ML-r²SCAN+rVV10 predicts that Fe(110)/1L-ZrSe₂ has an unrelaxed separation energy per unit area of 1.6 J/m2.
ML-r²SCAN+rVV10 gives NbC(100)/1L-PtS₂ an unrelaxed separation energy per unit area of 1.1 J/m2.
ML-r²SCAN+rVV10 predicts that Pt(111)/1L-SnSe has an unrelaxed separation energy per unit area of 1.9 J/m2.
ML-r²SCAN+rVV10 gives monolayer PtS2 on HfN(100) an unrelaxed separation energy per unit area of 2.6 J/m2.
ML-r²SCAN+rVV10 gives monolayer GaS on Cu(110) an unrelaxed separation energy per unit area of 0.8 J/m2.
ML-r²SCAN+rVV10 gives Ir(110)/1L-MoSSe (S side down) an unrelaxed separation energy per unit area of 1.9 J/m2.
ML-r²SCAN+rVV10 predicts that monolayer α-In2Se3 (tetrahedral In down) on In(101) has an unrelaxed separation energy per unit area of 0.3 J/m2.
ML-r²SCAN+rVV10 predicts that monolayer TiS3 on Pt3Sn(111) has an unrelaxed separation energy per unit area of 1.1 J/m2.
ML-r²SCAN+rVV10 gives Cu(111)/1L-GeS an unrelaxed separation energy per unit area of 1.1 J/m2.
ML-r²SCAN+rVV10 predicts that Sb(0001)/1L-SnSe has an unrelaxed separation energy per unit area of 0.4 J/m2.
ML-r²SCAN+rVV10 predicts that HfN(100)/1L-Sb₂Te₃ has an unrelaxed separation energy per unit area of 1.6 J/m2.
ML-r²SCAN+rVV10 predicts that Ni(100)/1L-MoSe₂ has an unrelaxed separation energy per unit area of 1.4 J/m2.
ML-r²SCAN+rVV10 gives Sc(0001)/1L-GaS an unrelaxed separation energy per unit area of 6.0 J/m2.
ML-r²SCAN+rVV10 predicts that HfSiS/1L-WSSe (Se side down) has an unrelaxed separation energy per unit area of 0.3 J/m2.
ML-r²SCAN+rVV10 gives Ir(111)/1L-α-In₂Se₃ (octahedral In down) an unrelaxed separation energy per unit area of 1.6 J/m2.
ML-r²SCAN+rVV10 predicts that Bi(0001)/1L-antimonene has an unrelaxed separation energy per unit area of 0.3 J/m2.
ML-r²SCAN+rVV10 predicts that Ni(110)/1L-MoSe₂ has an unrelaxed separation energy per unit area of 1.4 J/m2.
ML-r²SCAN+rVV10 gives Y(0001)/1L-phosphorene an unrelaxed separation energy per unit area of 3.9 J/m2.
ML-r²SCAN+rVV10 predicts that Td-WTe₂/1L-PtSe₂ has an unrelaxed separation energy per unit area of 0.3 J/m2.
ML-r²SCAN+rVV10 gives Ni(111)/1L-GaTe an unrelaxed separation energy per unit area of 1.1 J/m2.
ML-r²SCAN+rVV10 gives Pd(110)/1L-ZrS₃ an unrelaxed separation energy per unit area of 2.2 J/m2.
ML-r²SCAN+rVV10 predicts that monolayer PdS2 on As(01-12) has an unrelaxed separation energy per unit area of 0.3 J/m2.
ML-r²SCAN+rVV10 gives monolayer TiS3 on Co(0001) an unrelaxed separation energy per unit area of 2.5 J/m2.
ML-r²SCAN+rVV10 predicts that VN(100)/1L-WS₂ has an unrelaxed separation energy per unit area of 0.6 J/m2.